Estimated by a model fitted to DFT

TaSb2 (001) on top of V2C (110) by surrogate r2SCAN+rVV10 -> work of separation 4.13 J m-2
Cmcm ZrSi2(021) on Cmcm InPO4(001) by surrogate r2SCAN+rVV10 (remark: this method failed a lab check: work of separation) -> work of separation 1.7 J m-2
LaB6 (111) on top of InF3 (01-12) by surrogate r2SCAN+rVV10 (remark: this method failed a lab check: work of separation) -> work of separation 0.79 J m-2
Pd (110) on top of HfH2 (101) by surrogate r2SCAN+rVV10 -> work of separation 3.84 J m-2
Pt2Si3 (0001) on top of ZrPtGe (001) by surrogate r2SCAN+rVV10 -> work of separation 3.32 J m-2
MgO (100) on top of Cu2HgSiTe4 (001) by surrogate r2SCAN+rVV10 -> work of separation 0.52 J m-2
NdCd (100) on top of LiI (100) by surrogate r2SCAN+rVV10 (remark: this method failed a lab check: work of separation) -> work of separation 0.53 J m-2
α-W (110) on top of LaCuO3 (11-20) by surrogate r2SCAN+rVV10 -> work of separation 4.6 J m-2
Co2AlSi2 (11-20) on top of BaHCl (001) by surrogate r2SCAN+rVV10 (remark: this method failed a lab check: work of separation) -> work of separation 0.38 J m-2
TaO2 (100) on top of NiSi (011) by surrogate r2SCAN+rVV10 -> work of separation 1.42 J m-2
FeP2 (010) on top of Cu2CdSnTe4 (101) by surrogate r2SCAN+rVV10 -> work of separation 1.15 J m-2
Pd (111) on top of Ba2HfS4 (001) by surrogate r2SCAN+rVV10 (remark: this method failed a lab check: work of separation) -> work of separation 1.47 J m-2
R-3c TeO3(01-12) on R-3c AlF3(01-12) by surrogate r2SCAN+rVV10 -> work of separation 2.46 J m-2
TlAgTe (001) on top of SrCl2 (111) by surrogate r2SCAN+rVV10 -> work of separation 0.22 J m-2
hexagonal ZnS (10-10) on top of Cu2ZnSiS4 (010) by surrogate r2SCAN+rVV10 -> work of separation 0.6 J m-2
Ti (10-10) on top of YSe (100) by surrogate r2SCAN+rVV10 -> work of separation 2.08 J m-2
Cmcm CaAg(010) on Pnnm PtGe2(110) by surrogate r2SCAN+rVV10 -> work of separation 1.92 J m-2
Pd (111)–rutile-type ZnF2 (100) interface by surrogate r2SCAN+rVV10 (remark: this method has passed no lab check, and failed one on pairs that react) -> work of separation 0.57 J m-2
Al (001)–orthorhombic perovskite-type LaInO3 (100) interface by surrogate r2SCAN+rVV10 (remark: this method failed a lab check: a work of adhesion's change between two substrates) -> work of separation 1.87 J m-2
tetragonal MoO2 (101) on top of HfIr3 (111) by surrogate r2SCAN+rVV10 -> work of separation 3.33 J m-2
Nb3Sn (110) on top of Ti3InN (111) by surrogate r2SCAN+rVV10 -> work of separation 3.74 J m-2
Al (001)–B-ended rhombohedral MoB2-type MoB2 (0001) interface by surrogate r2SCAN+rVV10 (remark: this method has passed no lab check, and failed one on pairs that react) -> work of separation 2.69 J m-2
YH2 (111) on top of NbB2 (10-11) by surrogate r2SCAN+rVV10 -> work of separation 2.01 J m-2
Pa-3 CuS2(110) on Fm-3m CaS(100) by surrogate r2SCAN+rVV10 (remark: this method failed a lab check: work of separation) -> work of separation 0.48 J m-2
cubic CsPbBr3 (110) on top of AgLaOS (102) by surrogate r2SCAN+rVV10 -> work of separation 0.42 J m-2
Co2MnSi (111) on top of K3Sb (0001) by surrogate r2SCAN+rVV10 (remark: this method failed a lab check: work of separation) -> work of separation 0.98 J m-2
TaSb2 (001) on top of K2S (111) by surrogate r2SCAN+rVV10 (remark: this method failed a lab check: work of separation) -> work of separation 0.42 J m-2
P6/mmm LaCu2(10-10) on I41/amd TiO2(101) by surrogate r2SCAN+rVV10 (remark: this method failed a lab check: work of separation) -> work of separation 1.7 J m-2
InTe (110) on top of NaScO2 (10-14) by surrogate r2SCAN+rVV10 (remark: this method failed a lab check: work of separation) -> work of separation 0.4 J m-2
PdTe2 (0001) on top of VB2 (10-12) by surrogate r2SCAN+rVV10 -> work of separation 2.13 J m-2
PdSi (101) on top of PdSe2 (001) by surrogate r2SCAN+rVV10 (remark: this method failed a lab check: work of separation) -> work of separation 0.91 J m-2
P63/mcm Sc5Si3(10-10) on P-6m2 MoP(0001) by surrogate r2SCAN+rVV10 -> work of separation 4.38 J m-2